# A fitted model's guesses for known or invented materials (not simulated directly)

## CaTiRh2Zn (I-4m2)
ML-r²SCAN results
electrical resistivity times electron mean free path (ρ·λ) for transport along the best axis: 16.5 ×10⁻¹⁶ Ω m²